Estimated by a model fitted to DFT

With estimated r²SCAN+rVV10, we obtain for Cmce CoGe2(201) on Cmc21 Sr2Nb2O7(010) (remark: this method failed a lab check: work of separation) an ideal work of separation of 0.56 J/m2.

Calculations on a monoclinic CuAl(11-2)/cubic ScNiBi(110) junction with estimated r²SCAN+rVV10 (remark: this method failed a lab check: work of separation) yield an ideal work of separation of 2.19 J/m2.

With estimated r²SCAN+rVV10, we obtain for a L12 ThRh3(110)/hexagonal Pt2Ge(10-11) junction an ideal work of separation of 3.79 J/m2.

Calculations on a fcc Ni(100)/fluorite ThO2(111) junction with estimated r²SCAN+rVV10 (remark: this method failed a lab check: work of separation) yield an ideal work of separation of 1.46 J/m2.